ML-DFT-r2SCAN predicts that monoclinic Ba6In2P in #14 has a g(EF) of 0.591 per eV per atom.